A fitted model's guesses for known or invented materials (not first-principles results):

Compound	Method	Remark	Young's modulus [GPa]
amorphous Zr76B13Ta11 oxide	ML-r²SCAN+rVV10	a learned potential made the glass	127
amorphous Hf53Ge47	ML-r²SCAN+rVV10	a learned potential made the glass	117
amorphous Ge11Sb5Te84	ML-r²SCAN+rVV10	a learned potential made the glass	20
amorphous Ni41In36Hf23 oxide	ML-r²SCAN+rVV10	a learned potential made the glass	114
amorphous Fe54Co18B23C5	ML-DFT-r2SCAN	a learned potential made the glass; the modulus is about 15% above a fully relaxed glass's	192
amorphous La0.52Al0.48O0.689N0.541	ML-r²SCAN+rVV10	a learned potential made the glass	99
amorphous In12Ge12Se76	ML-r²SCAN+rVV10	a learned potential made the glass	18
amorphous Ga37S32Zn31 oxide	ML-r²SCAN+rVV10	a learned potential made the glass	65
amorphous Ta54H46 (density 2.067 g/cm³)	ML-r²SCAN+rVV10	a learned potential made the glass	172
amorphous Ta24S76	ML-r²SCAN+rVV10	a learned potential made the glass	29
amorphous Co55Mo7B38	ML-DFT-r2SCAN	a learned potential made the glass; the modulus is about 15% above a fully relaxed glass's	225
amorphous (ZnO)0.775(In2O3)0.11(Ga2O3)0.046(SnO2)0.069	ML-r²SCAN+rVV10	a learned potential made the glass	100
amorphous (SiO2)0.854(Al2O3)0.081(TiO2)0.065	ML-r²SCAN+rVV10	a learned potential made the glass	69
amorphous Sn24Sb18Se40S18	ML-r²SCAN+rVV10	a learned potential made the glass	22
amorphous Co38Fe20B22Nb20	ML-DFT-r2SCAN	a learned potential made the glass; the modulus is about 15% above a fully relaxed glass's	183
amorphous Ni44Ta24Co23B9	ML-DFT-r2SCAN	a learned potential made the glass; the modulus is about 15% above a fully relaxed glass's	156
amorphous Si30Ge70	ML-r²SCAN+rVV10	a learned potential made the glass	90
amorphous Al0.56Zr0.26Hf0.18O0.721N0.666	ML-r²SCAN+rVV10	a learned potential made the glass	165
amorphous Nb12Fe8Zr3P77	ML-DFT-r2SCAN	a learned potential made the glass; the modulus is about 15% above a fully relaxed glass's	95
amorphous Ge33Si37Sb30	ML-r²SCAN+rVV10	a learned potential made the glass	67
amorphous In14Te56S30	ML-r²SCAN+rVV10	a learned potential made the glass	23
amorphous (TiO2)0.46(ZrO2)0.321(SiO2)0.15(Nb2O5)0.07	ML-r²SCAN+rVV10	a learned potential made the glass	110
amorphous (HfO2)0.85(MgO)0.114(La2O3)0.036	ML-r²SCAN+rVV10	a learned potential made the glass	141
amorphous Zn63P22Ga8Sn7 oxide	ML-r²SCAN+rVV10	a learned potential made the glass	84
amorphous As19Se39S42	ML-r²SCAN+rVV10	a learned potential made the glass	12
amorphous Si0.7Al0.3O0.868N0.655	ML-r²SCAN+rVV10	a learned potential made the glass	162
amorphous Nb60Ge19Al11Zr10 oxide	ML-r²SCAN+rVV10	a learned potential made the glass	74
amorphous (Al2O3)0.455(TiO2)0.374(P2O5)0.171	ML-r²SCAN+rVV10	a learned potential made the glass	111
amorphous Ge61Te18S21	ML-r²SCAN+rVV10	a learned potential made the glass	44
amorphous La0.39Y0.39Zr0.22O1.358N0.168	ML-r²SCAN+rVV10	a learned potential made the glass	97
amorphous As44Te34S22	ML-r²SCAN+rVV10	a learned potential made the glass	18
amorphous Si0.38Mg0.32Y0.16Sr0.14O1.292N0.112	ML-r²SCAN+rVV10	a learned potential made the glass	97